1. In4Zn3Sr2Ge [P-4m2, No. 115]: ML-DFT-r2SCAN dip reflectance 56.7 %
2. YCa2InN [P4/mmm]: ML-r²SCAN+rVV10 dip reflectance 25.8 %
3. Mg2Pd [Fd-3m, No. 227]: ML-DFT-r2SCAN dip reflectance 51.7 %
4. YSb2 [Cmce]: ML-r²SCAN+rVV10 dip reflectance 41.5 %
5. MoTa8Hf2Y2N8 [P-62m, No. 189]: ML-DFT-r2SCAN dip reflectance 43.7 %
6. ZnZrP2 [Amm2, No. 38]: ML-DFT-r2SCAN dip reflectance 41.6 %
7. ordered PdSn0.25Si0.75 [Pm, No. 6]: ML-DFT-r2SCAN dip reflectance 48.2 %
8. Ga2PtIrSr [I-4m2, No. 119]: ML-DFT-r2SCAN dip reflectance 46.9 %
9. SnHf2Ca2C3N [Cm, No. 8]: ML-DFT-r2SCAN dip reflectance 29.5 %
10. ZnNi3Sr2 [Fmmm, No. 69]: ML-DFT-r2SCAN dip reflectance 49.0 %
11. HfPd4Sn2Ga [P4/mmm]: ML-DFT-r2SCAN dip reflectance 46.1 %
12. InTiCu2 [Fm-3m, No. 225]: ML-DFT-r2SCAN dip reflectance 36.0 %
13. BaY3Te4 [Pmmm]: ML-DFT-r2SCAN dip reflectance 9.2 %
14. Ni2RhW [I-4m2, No. 119]: ML-DFT-r2SCAN dip reflectance 58.3 %
15. Au2Mg2Ca [P4/mbm, No. 127]: ML-DFT-r2SCAN dip reflectance 71.2 %
16. Pt3ScBa2As4 [P-4m2, No. 115]: ML-DFT-r2SCAN dip reflectance 35.0 %
17. Ga2In3Ba [Immm, No. 71]: ML-DFT-r2SCAN dip reflectance 63.7 %
18. Ni2Co4La3S9 [Immm, No. 71]: ML-r²SCAN+rVV10 dip reflectance 31.4 %
19. In2Ba [Pnma, No. 62]: ML-DFT-r2SCAN dip reflectance 55.8 %
20. Ba2Ge6Bi [P-3m1, No. 164]: ML-DFT-r2SCAN dip reflectance 48.7 %
21. Zr5PbSb2 [I4/mcm]: ML-DFT-r2SCAN dip reflectance 38.8 %
22. Hf7Mg10Mn8Co2Rh7 [P4mm]: ML-DFT-r2SCAN dip reflectance 46.5 %
23. In2Sc7Te2N [P6/mmm, No. 191]: ML-DFT-r2SCAN dip reflectance 36.7 %
24. Sr2N3PtGa2 [P3m1, No. 156]: ML-DFT-r2SCAN dip reflectance 20.1 %